Q: What does ML-r²SCAN+rVV10 with HSE06 band edges give for the K(110)/LaInO3(001) interface?
A: The electron barrier is 0.85 eV.

Q: What does ML-r²SCAN+rVV10 with HSE06 band edges give for the Sn(100)/La2SiO5(100) interface?
A: The electron barrier is 2.58 eV.

Q: What does ML-r²SCAN+rVV10 with HSE06 band edges give for the Cu(111)/HfSiO4(100) interface?
A: The electron barrier is 2.67 eV.

Q: What does ML-r²SCAN+rVV10 with HSE06 band edges give for the Pb(111)/Sc2Si2O7(111) interface?
A: The electron barrier is 2.04 eV.

Task: estimate the ML-r²SCAN+rVV10 with HSE06 band edges result for the Li(110)/HfGeO4(001) interface.
Answer: electron barrier 1.33 eV

Q: What does ML-r²SCAN+rVV10 with HSE06 band edges give for Re(0001) on Li3PO4(010) (lithiophosphate structure)?
A: The electron barrier is 4.08 eV.

Q: What does ML-r²SCAN+rVV10 with HSE06 band edges give for Co(0001) on Ta2O5(110) (B-type pentoxide structure)?
A: The electron barrier is 1.75 eV.

Task: estimate the ML-r²SCAN+rVV10 with HSE06 band edges result for the Ir(111)/diamond-structured C(111) interface.
Answer: electron barrier 4.05 eV

Q: What does ML-r²SCAN+rVV10 with HSE06 band edges give for the Ag(001)/ZrO2-ended BaZrO3(001) interface?
A: The electron barrier is 1.64 eV.

Q: What does ML-r²SCAN+rVV10 with HSE06 band edges give for Ru(0001) on CaWO4(001) (scheelite structure)?
A: The electron barrier is 1.46 eV.

Task: estimate the ML-r²SCAN+rVV10 with HSE06 band edges result for the Pd(001)/AlN(10−10) interface.
Answer: electron barrier 3.61 eV

Task: estimate the ML-r²SCAN+rVV10 with HSE06 band edges result for the Cr(110)/NaF(110) interface.
Answer: electron barrier 2.31 eV

Q: What does ML-r²SCAN+rVV10 with HSE06 band edges give for the Nb(110)/Si2N2O(110) interface?
A: The electron barrier is 3.62 eV.

Q: What does ML-r²SCAN+rVV10 with HSE06 band edges give for the Ta(110)/CaMoO4(001) interface?
A: The electron barrier is 0.58 eV.

Task: estimate the ML-r²SCAN+rVV10 with HSE06 band edges result for the Bi(0001)/NaTaO3(010) interface.
Answer: electron barrier 1.12 eV

Q: What does ML-r²SCAN+rVV10 with HSE06 band edges give for the Ir(001)/ZnO(11−20) interface?
A: The electron barrier is 0.37 eV.

Q: What does ML-r²SCAN+rVV10 with HSE06 band edges give for Ag(001) on Si-ended La2SiO5(010) (X1 oxyorthosilicate structure)?
A: The electron barrier is 2.30 eV.

Task: estimate the ML-r²SCAN+rVV10 with HSE06 band edges result for the Fe(110)/bixbyite-structured In2O3(110) interface.
Answer: electron barrier -0.45 eV

Task: estimate the ML-r²SCAN+rVV10 with HSE06 band edges result for TiN(001) on LiCl(110) (rock salt structure).
Answer: electron barrier 2.65 eV

Task: estimate the ML-r²SCAN+rVV10 with HSE06 band edges result for the Co(0001)/Ta2O5(100) interface.
Answer: electron barrier 0.98 eV

Q: What does ML-r²SCAN+rVV10 with HSE06 band edges give for the Cd(0001)/YOF(0001) interface?
A: The electron barrier is 2.70 eV.

Task: estimate the ML-r²SCAN+rVV10 with HSE06 band edges result for the Re(0001)/corundum-structured Ga2O3(0001) interface.
Answer: electron barrier 1.62 eV

Q: What does ML-r²SCAN+rVV10 with HSE06 band edges give for the Cr(110)/quartz-structured GeO2(0001) interface?
A: The electron barrier is 0.93 eV.

Task: estimate the ML-r²SCAN+rVV10 with HSE06 band edges result for the Ir(001)/Ta2O5(110) interface.
Answer: electron barrier 2.11 eV

Q: What does ML-r²SCAN+rVV10 with HSE06 band edges give for the Ni(001)/LiYF4(101) interface?
A: The electron barrier is 4.10 eV.

Task: estimate the ML-r²SCAN+rVV10 with HSE06 band edges result for the CuAu(101)/Li3PO4(010) interface.
Answer: electron barrier 4.71 eV

Task: estimate the ML-r²SCAN+rVV10 with HSE06 band edges result for the Rh(111)/baddeleyite-structured ZrO2(111) interface.
Answer: electron barrier 1.85 eV

Q: What does ML-r²SCAN+rVV10 with HSE06 band edges give for the W(110)/GaN(11−20) interface?
A: The electron barrier is 0.98 eV.

Task: estimate the ML-r²SCAN+rVV10 with HSE06 band edges result for the CuPd(110)/corundum-structured Al2O3(01−12) interface.
Answer: electron barrier 4.45 eV

Q: What does ML-r²SCAN+rVV10 with HSE06 band edges give for Sn(100) on Ca-ended CaTiO3(010) (orthorhombic perovskite structure)?
A: The electron barrier is 0.77 eV.

Q: What does ML-r²SCAN+rVV10 with HSE06 band edges give for Al3Sc(111) on Ta3N5(110) (pseudobrookite structure)?
A: The electron barrier is 0.24 eV.

Q: What does ML-r²SCAN+rVV10 with HSE06 band edges give for the Sr(111)/ZnF2(100) interface?
A: The electron barrier is 0.39 eV.